Estimates, from a fitted model

For each compound: ML-estimated band-gap energy [eV]; ML-estimated rigidity modulus [GPa]; ML-estimated optical dielectric constant; ML-estimated volume per atom V₀ [Å³]; ML-estimated tensile modulus [GPa]
Ga2NiTe4 is 0.56 18.2 12.1 27.2 47.1
CrNdK2P2S7 is 1.55 15.3 5.2 24.4 38.7
Hg0.8Sn0.2HBr is 2.89 5.4 4.53 23.1 14.4
monoclinic Na0.96Li0.04FeW2O8 (P2/c) is 2.24 48.9 4.75 11.88 124
strontium beryllium copper selenide (SrBeCu2Se4) is 1.23 21.7 7.7 20.9 56
CeZn3As3 is 0.33 37.0 14.8 21.5 93
rhombohedral rubidium tantalum niobium oxide (RbTa0.52Nb0.48O3) (R3c) is 3.38 63 4.64 13.84 163
europium strontium oxide (Eu0.99Sr0.01O) is 1.08 58 8.1 17.00 140